Machine-learning estimates, not calculations

We ran estimated r²SCAN+rVV10 on a film of R-3m RbTbS2(10-14) on P6_3/mmc SrAgP(10-10) and found that its work of separation is 0.7 J/m².
We ran estimated r²SCAN+rVV10 on a film of Cmcm CaAg(010) on Pm-3m Fe4N(111) and found that its work of separation is 2.2 J/m².
When a film of Fd-3m Si(110) on Fm-3m KBr(100) is calculated with estimated r²SCAN+rVV10, the work of separation is 0.2 J/m².
We ran estimated r²SCAN+rVV10 on a film of Fd-3m ZrW2(110) on Pnma NiGe(101) and found that its work of separation is 4.3 J/m².
When a film of Fm-3m Cu(111) on P4_2/mnm TaO2(101) is calculated with estimated r²SCAN+rVV10, the work of separation is 1.9 J/m².
We ran estimated r²SCAN+rVV10 on a film of Fm-3m ErSb(100) on Fm-3m TaC(100) and found that its work of separation is 1.4 J/m².
We ran estimated r²SCAN+rVV10 on a film of Fm-3m PbTe(110) on I-42d AgInSe2(101) and found that its work of separation is 0.5 J/m².
We ran estimated r²SCAN+rVV10 on a film of Fm-3m HfN(100) on Cmcm TiSi2(010) and found that its work of separation is 2.6 J/m².
We ran estimated r²SCAN+rVV10 on Pnnm FeAs2(001) on R-3 CaPdF6(01-12) and found that its work of separation is 2.5 J/m².
We ran estimated r²SCAN+rVV10 on a film of Cmcm ZrGe2(010) on C2/m Pt3Si(10-1) and found that its work of separation is 3.3 J/m².
We ran estimated r²SCAN+rVV10 on a film of Fd-3m YNi2(110) on Pm-3n Nb3Te(110) and found that its work of separation is 4.6 J/m².
We ran estimated r²SCAN+rVV10 on a film of P6_3/mmc Ti2AlN(10-10) on P-6m2 WC(10-10) and found that its work of separation is 3 J/m².